About these data: all values are estimated by a machine-learned model of the named method and are neither calculated nor measured. Some random noise has been added.

The segregation energy per atom (most stable interface position minus a position inside the semiconductor) obtained with ML-DFT (r2SCAN) for an interstitial S atom at the junction of CaGe and SiGe(100) (remark: an idealized interface) is -3.4 eV.
For a system consisting of an interstitial Na atom at the interface that Si(110) forms with Y (hcp) (remark: an idealized interface), the ML-DFT (r2SCAN) segregation energy is about -3.1 eV.
For the binding energy Eb (isolated defects minus complex) for neutral defects of the complex formed by Zn in an interstitial position and Mo in an interstitial position in zircon (ZrSiO₄), ML-hybrid DFT (HSE06) yields 0.1 eV.
System: a Co interstitial defect adjacent to a N interstitial defect (Coᵢ–Nᵢ) in A-lanthana; functional: ML-hybrid DFT (HSE06); association energy (neutral pair from neutral constituents, positive means attraction): 4.42 eV.
Note that the ML-hybrid DFT (HSE06) binding energy of the complex (positive means attraction) for neutral defects for Ru at an interstitial site next to Zn at an interstitial site in 4H-silicon carbide is 1.2 eV.
The short answer is that the ML-hybrid DFT (HSE06) binding energy of the complex for neutral defects (isolated defects minus complex) for titanium at an interstitial site next to chromium substituting for zinc in B4 ZnO is 1.2 eV.
Modelling the N(Ge)–Pt(i) pair in zinc-blende Si0.5Ge0.5 (No. 216, ordered arrangement of the alloy atoms) with ML-hybrid DFT (HSE06), one finds that the binding energy (positive if they attract) (between neutral defects) is 1.97 eV.
For reference, the ML-hybrid DFT (HSE06) stepwise interstitial binding energy for an extra Pt atom between lattice sites held at the vacancy-dopant cluster C4V in Si-I (remark: all defects neutral) is about 1.1 eV.
Our ML-DFT (r2SCAN) estimate of the dopant segregation energy (best interface site relative to the semiconductor interior, negative if the interface is preferred) for the V₃Ge (relaxed from COD 1538974)/Si(100) heterointerface hosting an interstitial Mo atom (remark: an idealized interface) is about -2.62 eV.
For the nickel–vacancy complex (Ni_Hf–v_Si) in hafnon (HfSiO₄), the pair binding energy (neutral defects, isolated defects minus complex) expected from ML-hybrid DFT (HSE06) is 0.7 eV.
The table lists the ML-hybrid DFT (HSE06) binding energy (neutral defects, energy cost of separating the pair) for Be on Ge's site next to interstitial Na in zinc-blende SiGe (F-43m, an ordered alloy) as about 1.4 eV.
If ML-hybrid DFT (HSE06) is used for the first-neighbour pair formed by Al at a site normally held by W and an extra Co atom on the monolayer in 1L-WSe₂ (remark: all defects neutral), the resulting pair binding energy is 3.18 eV.
The ML-hybrid DFT (HSE06) number for the interstitial-to-cluster binding energy of interstitial Ag attached to the vacancy-centred N3V cluster in diamond-cubic Ge (Fd-3m) (remark: all defects neutral) is 3.1 eV.
ML-hybrid DFT (HSE06) complex binding energy (neutral defects, energy released on pairing) for the Au$_\text{Si}$–La$_\text{Ge}$ center in zincblende GeSi (ordered arrangement of the alloy atoms): 1.79 eV.
Applied to Sr(001) on LaScO₃(100) (orthorhombic perovskite structure) with 2.9 atoms/nm² of C where the two meet (remark: not checked against measurements), ML-DFT (r2SCAN) gives the relaxed work of separation (impurity left on the energetically preferred surface) as about 0.7 J m-2.
Evaluating the interfacial segregation energy (energy at the preferred interface site, taking the semiconductor interior as zero) for the Ta interstitial at the junction of Y₀.₈Sr₀.₂O₁.₄ and Si(100) (remark: an idealized interface; a learned potential made the glass) with ML-DFT (r2SCAN) gives 0.1 eV.
